Task: estimate the ML-r²SCAN with HSE06 band edges result for the AlGaN$_2$ (10$\bar{1}$0)–yttrium dodecaboride interface (remark: this method failed a lab check).
Answer: E$_F$ − E$_v$ at the interface 2.69 eV

Task: estimate the ML-r2SCAN result for MgZr2Rh5B2 (space group P4/mbm).
Answer: lowest-energy plasmon 14.2 eV

Q: What does ML-r²SCAN+rVV10 give for In$_5$CoTe$_7$Se$_9$ (space group #160)?
A: The C33 is 54 GPa.

Q: What does ML-r2SCAN give for ordered TaSn$_{0.5}$Ge$_{1.5}$ (space group #115)?
A: The v$_F$,rms is 4.51 ×10⁵ m/s.

Q: What does ML-r2SCAN give for Na$_6$CaBr$_8$ (space group #225)?
A: The r2SCAN gap without SOC is 5.24 eV.

Q: What does ML-r2SCAN give for Ga3VO7 (space group R3m)?
A: The Young's modulus of elasticity is 155 GPa.

Task: estimate the ML-r2SCAN result for BaBiZnFeO$_5$ (space group #99).
Answer: MFA critical temperature T$_c$ 751 K

Task: estimate the ML-r2SCAN result for TaNbFeCoAu$_2$ (space group #216).
Answer: transverse contraction ratio 0.343

Q: What does ML-r²SCAN+U give for UNb$_5$O$_{16}$ (space group #3)?
A: The C12 is 92 GPa.

Q: What does ML-r²SCAN+U give for BeCO$_3$ (space group #167) (temperature: 300 K)?
A: The volumetric heat capacity at constant volume is 2.59 MJ/(m³ K).

Task: estimate the ML-r2SCAN result for LaScTiAl16 (space group C2).
Answer: Debye sound velocity v$_D$ 4.27 km s⁻¹

Task: estimate the ML-r2SCAN result for Zr$_2$Se (space group #58).
Answer: reflectance (λ = 650 nm) 52.9 %

Task: estimate the ML-r2SCAN result for Ba6Sr2Au (space group Fm-3m).
Answer: v$_F$,rms 2.83 ×10⁵ m/s

Task: estimate the ML-r2SCAN result for SrTaZnGa$_5$Pd (space group #71).
Answer: mass per unit volume 7.81 g/cm³

Q: What does ML-r2SCAN give for Ca$_4$Co$_2$Cu$_4$Ge$_3$ (space group #156)?
A: The reflectance (λ = 633 nm) is 52.9 %.

Q: What does ML-r2SCAN give for a (101)-oriented surface of NdAlBi$_2$ (space group #98)?
A: The isotropic part of the surface stress tensor (positive for tension) is 0.90 N/m.